At the ML-HSE06 with spin-orbit coupling where it matters, averaged at 300 K, over all directions level, BeSe₄Zn₃ (I-42m, tetragonal) shows an average hole effective mass (HSE06) of 0.64 m_0. At the ML-r2SCAN level, NaAg(NO3)2 (P21/c) shows a hole effective mass mp* of 10.7 m_0.